Surrogate-model predictions (not calculations):

As<sub>24</sub>Ba<sub>7</sub>CaNa<sub>8</sub>Zn<sub>16</sub> [Fmm2, no. 42] was studied in ML-r²SCAN, where its shear modulus μ equals 29.5 GPa.
Ge<sub>0.38</sub>B<sub>0.36</sub>As<sub>0.26</sub> glass was studied in ML-r²SCAN+rVV10 (remark: a learned potential made the glass), where its density ρ equals 4.94 g/cm^3.
β-TeO<sub>3</sub>(01-12)/4H SiC(0001)A was studied in ML-r²SCAN+rVV10 (remark: this method failed a lab check), where its ideal work of separation (W<sub>sep</sub>) equals 5.58 J m-2.
A dilute Ba dopant in zirconium [P6/mmm, no. 191] was studied in ML-r²SCAN, where its solution enthalpy referenced to the pure solute element equals 2.39 eV.
The Be_Ti + Ti_Be antisite pair in titanium dodecaberyllide [I4/mmm, no. 139] (charge: 0) was studied in ML-r²SCAN, where its ΔE for site exchange of a nearby atom pair equals 4.09 eV.
Within ML-r²SCAN with HSE06 band edges, the AlGaN<sub>2</sub>(10-10)–Ti<sub>5</sub>Sn<sub>3</sub> interface (remark: this method failed a lab check) is found to have a barrier height Φ<sub>Bn</sub> of 1.38 eV.
Within ML-r²SCAN, the C<sub>2</sub>CrSc (10-11) surface [P6<sub>3</sub>/mmc, no. 194] is found to have an electron work function of 3.44 eV.
Ca<sub>2</sub>O<sub>7</sub>Si<sub>2</sub>Sn [P-1, no. 2] (at 300 K) was studied in ML-r²SCAN, where its lattice contribution to thermal conductivity in the isotopically pure limit equals 2.00 W m⁻¹ K⁻¹.